Surrogate-model predictions

{"compound": "Pm-3m PrCd(110) on P42/mnm RuO2(100)", "method": "ML-estimated r2SCAN+rVV10", "work of separation [J/m²]": 4.09}